LaCoGaN (lanthanum cobalt gallium nitride) in No. 129; ML-r2SCAN meta-GGA; interband ε2 (1 eV) 20.1
PuSeO4 in P21/c; ML-r2SCAN and HSE06; highest polar longitudinal frequency 838 cm-1